Calculated results with some random noise added

| compound | space group | system | method | remark | result |
|---|---|---|---|---|---|
| ZnTe | F-43m | Ta migration by the interstitial mechanism, zinc-blende, charge +2, unpaired electrons: 3 | approximate hybrid DFT (HSE06) | The search reached its limit of time before it had tried every likely hop, so a lower path is likelier than usual; If the spin changes on the way, to 1 unpaired electrons, the barrier in r2SCAN could be as low as 1.74 eV | Em (3D) 1.48 eV |
| InGaAs2 | P-4m2 | diffusion of interstitial lanthanum, ordered zinc-blende, +3 charge state | approximate DFT (r2SCAN) | - | migration barrier in the (0 0 1) plane 0.09 eV |
| SiC | F-43m | Li migration by the interstitial mechanism, 3C, charge +1 | approximate DFT (r2SCAN) | - | Em (3D) 2.02 eV |
| aluminum(III) oxide (Al2O3) | R-3c | diffusion of interstitial platinum, corundum, neutral | approximate hybrid DFT (HSE06) | r2SCAN's barrier changed by +0.32 eV from the smaller supercell to the larger, so it may not be converged in the cell's size | Em (3D) 0.84 eV |
| scandium sesquioxide (Sc2O3) | Ia-3 | diffusion of interstitial iron, bixbyite, +3 charge state, unpaired electrons: 5 | approximate hybrid DFT (HSE06) | - | Em (3D) 1.31 eV |
| zinc monoselenide (ZnSe) | F-43m | diffusion of interstitial phosphorus, zinc-blende, -1 charge state | approximate DFT (r2SCAN) | - | Em (3D) 1.02 eV |
| tin(IV) oxide (SnO2) | P42/mnm | migration of the S_O–V_O pair, rutile, +2 charge state | approximate DFT (r2SCAN) | - | barrier to migration in the [0 0 1] direction 2.58 eV |
| aluminium arsenide (AlAs) | F-43m | diffusion of interstitial calcium, zinc-blende, +2 charge state | approximate hybrid DFT (HSE06) | - | Em (3D) 1.8 eV |
| CdTe | F-43m | La migration by the interstitial mechanism, zinc-blende, charge +3 | approximate DFT (r2SCAN) | The lowest form's or the saddle's largest moves, in the smaller cell and then in HSE06, add up to over 0.8 Å, so HSE06's value is less sure | Em (3D) 1.15 eV |
| tantalum(III) nitride (TaN) | P-6m2 | migration of the As_N–V_N pair, WC-type | approximate DFT (r2SCAN) | - | migration barrier in the (0 0 1) plane 5.08 eV |
| diindium trioxide (In2O3) | Ia-3 | diffusion of interstitial cobalt, bixbyite, +3 charge state | approximate DFT (r2SCAN) | At the highest saddle the closed shell isn't the lowest electronic state; If the spin changes on the way, to 2 unpaired electrons, the barrier in r2SCAN in the smaller cell could be as low as 1.27 eV; If the spin changes on the way, to 4 unpaired electrons, the barrier in r2SCAN could be as low as 1.04 eV; If the spin changes on the way, to 4 unpaired electrons, the barrier in HSE06 could be as low as 0.83 eV | Em (3D) 1.78 eV |
| Rh | Fm-3m | N migration by the interstitial mechanism, fcc | approximate DFT (r2SCAN) | - | Em (3D) 1.28 eV |